Estimates, from a fitted model

Columns: ML-estimated elastic modulus E [GPa]; ML-estimated heat of formation [eV/at.]; ML-estimated Debye temperature [K]
Si0.9Ni0.1B4.222 is 300 -0.06 1035
Y6ScPb7Fe2Si4 is 100 -0.59 235
AgYF4 is 77 -3.32 316
Ti0.17Nb0.83C is 500 -0.78 812
PtTiPd2Sb2 is 100 -0.65 215
Ba0.92Ni4Sb8.65Sn3.35 is 110 -0.33 263
AlZn is 90 -0.06 351
Zr2AlN MAX phase is 240 -1.21 539
Cl2O5 is 18 -0.03 206
titanium hafnium nitride Ti0.82Hf0.18N is 450 -1.82 710
titanium vanadium carbide Ti0.79V0.21C is 470 -0.88 909
Ca5Y5Al12Fe4Si6 is 140 -0.56 441
Pr-Ga-Sn compound Pr10Ga6Sn3 is 80 -0.74 234
MgSe2Ga2S2 is 55 -1.11 258
Fe-Hf-Nb compound Fe2Hf0.62Nb0.38 is 230 -0.24 399
Y-In-Ru compound YIn2Ru2 (No. 139) is 120 -0.31 248
hafnium niobium boride Hf0.51Nb0.49B2 is 558 -0.94 757
Ti-Co-Yb compound TiCoYb is 73 -0.20 227
Hf2SiC is 270 -0.91 410
Bi-La compound Bi4La is 44 -0.47 127
manganese aluminum carbide Mn2AlC is 220 -0.20 589
SnPt8 is 160 -0.17 219